## Tl2Sb2F (C2/c), at 300 K
ML-DFT (r2SCAN) results
monoisotopic lattice thermal conductivity: 0.6 W/(m K)

## ErCl3 (P63/m), at 300 K
ML-r2SCAN+rVV10 results
monoisotopic lattice thermal conductivity: 2.5 W/(m K)